Surrogate-model predictions

Calculations on P6/mmm YSi₂(10-11) deposited on Fm-3m RbI(100) with ML-estimated r2SCAN+rVV10 (remark: this method failed a lab check: work of separation) yield a work of separation of 0.38 J/m².
With ML-estimated r2SCAN+rVV10, we obtain for C2/c Cu6Sn5(110) on Fm-3m LiI(100) (remark: this method failed a lab check: work of separation) a work of separation of 0.41 J/m².
Calculations on Pm-3m YMg(110) deposited on P-3m1 NiTe₂(0001) with ML-estimated r2SCAN+rVV10 yield a work of separation of 2.08 J/m².
Calculations on P63/mmc Tc(0001) on P-31m Li2ZrF6(10-10) with ML-estimated r2SCAN+rVV10 (remark: this method failed a lab check: work of separation) yield a work of separation of 0.48 J/m².
Calculations on P6₃/mmc TaS₂(0001) deposited on I-4 Cu₂ZnGeTe₄(001) with ML-estimated r2SCAN+rVV10 (remark: this method failed a lab check: work of separation) yield a work of separation of 0.42 J/m².
Calculations on W(110)/PtSi(210) with ML-estimated r2SCAN+rVV10 (remark: this method has passed no lab check, and failed one on pairs that react) yield a work of separation of 3.78 J/m².
With ML-estimated r2SCAN+rVV10, we obtain for Fd-3m Ti₂C(110) deposited on Pm-3n Nb₃Sn(110) a work of separation of 4.28 J/m².
With ML-estimated r2SCAN+rVV10, we obtain for R-3m Bi₄Se₃(0001) deposited on R-3m RbErO₂(0001) (remark: this method failed a lab check: work of separation) a work of separation of 0.34 J/m².